Estimates from a network trained on simulations for materials that may not exist (not calculations).

ML-DFT (r2SCAN) gives CrAlTe2 [R3m] an interband ε2 (1.5 eV) of 5.22.

ML-DFT (r2SCAN) gives Nb3SnTe6 [P6322] an interband ε2 (1.5 eV) of 9.8.

ML-DFT (r2SCAN) predicts that Ga2MgAu3 [P21/m] has an interband ε2 (1.5 eV) of 34.0.

ML-DFT (r2SCAN) gives Nb2CrTi2B6 [Cmmm] an interband ε2 (1.5 eV) of 27.0.